Surrogate-model predictions

At the surrogate r2SCAN+rVV10 level, P6/mmm LaGa2(10-11) on Cmcm Pd3Te2(010) shows an ideal work of separation of 2.17 J m⁻².

According to surrogate r2SCAN+rVV10, I4/m Nb21S8(100) on Cmcm FeAl6(100) has an ideal work of separation of 2.66 J m⁻².

According to surrogate r2SCAN+rVV10, SrPd₂ (111) [Fd3̄m] on a Ho (0001) [P6₃/mmc] substrate has an ideal work of separation of 2.6 J m⁻².

According to surrogate r2SCAN+rVV10, P6/mmm TiB2(10-12) on Pm-3n W(110) has an ideal work of separation of 4.68 J m⁻².

At the surrogate r2SCAN+rVV10 level, ScPt₃ (110) [Pm3̄m] on a Pt (111) [Fm3̄m] substrate shows an ideal work of separation of 3.93 J m⁻².

According to surrogate r2SCAN+rVV10, Sr (001) on TiSi₂ (111) (C54 type) (remark: this method has passed no lab check, and failed one on pairs that react) has an ideal work of separation of 1.57 J m⁻².

At the surrogate r2SCAN+rVV10 level, TiPtGe (110) [F4̄3m] on a CsF (110) [Fm3̄m] substrate shows an ideal work of separation of 1.54 J m⁻².

According to surrogate r2SCAN+rVV10, R-3m Bi(0001) on Cmcm CaAg(001) has an ideal work of separation of 1.14 J m⁻².